These calculated values have been blurred a little, so none is exact

1. monoclinic ZrO2 [P21/c], Cl on O's site next to Ta on Zr's site: approximate HSE06 binding energy of the -2 complex 0.5 eV
2. α-quartz SiO2, F substituting for O next to the Hf-on-Si substitution: approximate HSE06 pair binding energy for a Fermi level at mid-gap 1.02 eV
3. rhombohedral LaAlO3 [R-3c], nearest-neighbour pair of one Ca atom in place of a host La atom and the Ca_La substitutional defect: approximate HSE06 binding energy when E_F lies at the valence band's top -0.09 eV
4. β-Si3N4, 1NN complex of Ti substituting for Si with a single Si atom replacing N: approximate HSE06 (remark: some electrons of Si_N–Ti_Si(-3) may be the host's own; some electrons of Si_N–Ti_Si(-4) may be the host's own; Si_N–Ti_Si(-4) may not be converged) transition level above valence band (-3/-4) 5.97 eV
5. wurtzite AlN [P63mc], Be_Al-H_i pair: approximate HSE06 association energy for Be_Al(-1) + H_i(-1) → Be_Al–H_i(-2) -0.3 eV
6. zircon-type ZrSiO4, nearest-neighbour configuration of substitutional Al on the Si site and an interstitial H atom: approximate HSE06 binding energy (Fermi level at the host's own trapped electron's level) -0.22 eV
7. wurtzite ZnO [P63mc], N on O's site next to S on O's site: approximate HSE06 (remark: N_O–S_O can rearrange into a lower defect) position of the +2/+1 level above the VBM 0.59 eV
8. β-Ga2O3, single C atom replacing O adjacent to a single Hf atom replacing Ga: approximate HSE06 (remark: the host may rearrange around C_O–Hf_Ga(+2)) fixed-charge binding energy for C_O(+1) + Hf_Ga(+1) → C_O–Hf_Ga(+2) -0.06 eV
9. 4H-SiC, vanadium substituting for Si adjacent to a C interstitial: approximate HSE E_bind for (vanadium_Si-C_i)⁻ formed from vanadium_Si⁻ + C_i⁰ (energy cost of separating the pair) 2.3 eV
10. silicon, N substituting for Si paired with a Se atom occupying a Si site: approximate HSE06 pair binding energy (N_Si(0) + Se_Si(0) → N_Si–Se_Si(0)) 2.54 eV
11. orthorhombic YF3, Ni atom at an interstitial site in charge state 0: approximate r2SCAN migration enthalpy (along [0 1 0]) 1.24 eV
12. HfZrO4 [Pc], Si_Hf-V_O pair, an ordered alloy: approximate HSE06 binding energy (positive if they attract) (Fermi level at mid-gap) 1.14 eV
13. bixbyite In2O3, first-neighbour pair formed by Si at a site normally held by In and Zn occupying one In site: approximate HSE06 transition level above valence band (+1/0) 0.78 eV
14. monoclinic HfO2, Zr at a site normally held by Hf with one Sr atom in place of a host Hf atom as its nearest neighbour: approximate HSE06 (remark: the host may rearrange around Sr_Hf–Zr_Hf(+1); the host may rearrange around Sr_Hf(+1)) complex binding energy, Sr_Hf(+1) + Zr_Hf(0) → Sr_Hf–Zr_Hf(+1) -0.61 eV
15. CaF2 [Fm-3m], interstitial O diffusion, fluorite-type, charge 0: approximate r2SCAN migration barrier (in all three dimensions) 0.49 eV
16. cubic Y2O3 [Ia-3], Ca_Y-Ge_Y complex: approximate HSE06 (remark: the host may rearrange around Ca_Y(+1)) energy lowering upon pairing, Ca_Y(+1) + Ge_Y(+1) → Ca_Y–Ge_Y(+2) 1.17 eV